{"formula": "Ba₂HfZrW₂O₁₂", "sg": "P2₁, monoclinic", "xc": "ML-r2SCAN meta-GGA", "hole eff. mass [m₀]": 5.8}